RbBiSi2Te6 (space group R3) by ML-DFT-HSE06 -> estimated band gap 1.78 eV
1L-HfSe2 on a TiSe2 electrode by ML-r2SCAN+rVV10 -> work of adhesion W_adh for rigid separation 0.25 J m⁻²
Co2MnSi(110) on top of ZnSnF6(01-12) by ML-r2SCAN+rVV10 (remark: this method failed a lab check) -> work of separation 0.66 J m⁻²
Ga2RuMg6 (space group P-62m) by ML-DFT-r2SCAN -> modulus of rigidity 33.6 GPa
Nb5SiB2(310) slab (space group I4/mcm) by ML-DFT-r2SCAN -> surface energy γ 2.98 J m⁻²
Ra6TmAcB6O18 (space group Cmm2) by ML-DFT-r2SCAN (remark: without LO-TO splitting) -> top zone-centre optical mode 1312 cm⁻¹
B0.37Si0.33Al0.3O1.13N0.357 glass by ML-r2SCAN+rVV10 (remark: a learned potential made the glass) -> E-modulus 96 GPa
CuTiO3 (space group P4332), neutral Cu vacancy, Cu-rich by ML-DFT-r2SCAN -> E_form 2.53 eV
PdVZr2(113) slab (space group P4/mmm) by ML-DFT-r2SCAN -> surface energy γ 1.82 J m⁻²
In0.1875Al0.8125As0.5625Sb0.4375/GaAsSb (Sb fraction 0.8125) on Ge0.9375Sn0.0625(110) by ML-HSE06 + SOC (remark: this method failed a lab check) -> ΔEc (GaAs0.1875Sb0.8125 relative to In0.1875Al0.8125As0.5625Sb0.4375) 0.06 eV
Ga5AsSe8 (space group P2_12_12) by ML-DFT-HSE06 -> estimated band gap 1.86 eV
LaAlO3(11−20) covered by Sn(100) by ML-r2SCAN+rVV10 with HSE06 band edges -> n-SBH 1.37 eV